To the reader: each result here is what a machine-learned model estimates the named functional would give, not a calculation or measurement. Some random noise has been added.

Question: For a single Te atom replacing O immediately neighbouring substitutional Si on the Hf site in Hf0.5Zr0.5O2 in hafnia's polar orthorhombic form, with Hf and Zr in alternate (001) planes, what is the binding energy (energy released when two neutral defects form a neutral pair) in estimated HSE06? Answer: about 2.51 eV.
Estimated HSE06 binding energy (drop in energy from two distant neutral defects to one neutral pair) for Ge occupying one Cd site in the first coordination shell of the Sc_i defect in zinc-blende CdTe: 1.0 eV.
Checked the estimated HSE06 association energy (energy released on pairing, with all species neutral) for a pair of adjacent defects in BAs (F-43m) comprising In occupying one B site and In at a site normally held by B and got -0.1 eV.
Density functional theory with estimated HSE06 puts the pair binding strength (energy by which the neutral pair lies below its separate neutral constituents) for bulk 2H-WS2 containing substitutional Al on the W site and one C atom in place of a host S atom as nearest neighbours at about 1.1 eV.
This section concerns substitutional Mn on the Ga site and the V_As defect on neighbouring sites in In0.5Ga0.5As, with In and Ga in alternate (001) planes (the real alloy is mostly random) (remark: all defects neutral), whose binding energy in estimated HSE06 is about 0.37 eV.
For a defect pair in litharge-type SnO with F occupying one O site next to substitutional Hf on the Sn site, the neutral binding energy (referenced to the two isolated neutral defects, positive if pairing is favoured) at the estimated HSE06 level of theory is -0.20 eV.
For reference, the estimated HSE06 binding energy (cost of moving the two defects far apart, all species neutral) for an added Pt atom on top of the layer in the first coordination shell of substitutional Cl on the Se site in monolayer MoSe2 is about 2.30 eV.
The table lists the estimated HSE06 binding energy (energy released when two neutral defects form a neutral pair) for a complex of W substituting for Sc and Cl occupying one O site at nearest-neighbour separation in bixbyite Sc2O3 as 0.3 eV.
For the nearest-neighbour configuration of the Ti-on-Sc substitution and a single Ga atom replacing Sc in bixbyite Sc2O3, we find the estimated HSE06 neutral complex binding energy to be about 0.88 eV.
System: monolayer MoS2 containing substitutional Sb on the S site and one Pd atom adsorbed on the sheet as nearest neighbours; functional: estimated HSE06; neutral complex binding energy: 1.6 eV.
Entry for F at an interstitial site in the first coordination shell of Br on the O sublattice in ZnO (P63mc) (remark: all defects neutral): estimated HSE06 pairwise binding energy = about 1.86 eV.
The value we adopt for the estimated HSE06 pairwise binding energy of the Fe_B substitutional defect immediately neighbouring H on the N sublattice in BN (F-43m) (remark: all defects neutral) is about 2.1 eV.
Note on an interstitial Pd atom paired with one Zn atom in an interstitial position at nearest-neighbour distance in Y2O3: pair binding energy (neutral charge states, negative if unbound) with estimated HSE06 is 1.6 eV.
We report the estimated HSE06 neutral binding energy (referenced to the two isolated neutral defects, positive if pairing is favoured) for TiO2 (I41/amd) with a single N interstitial sitting right next to the B-on-Ti substitution as 1.38 eV.
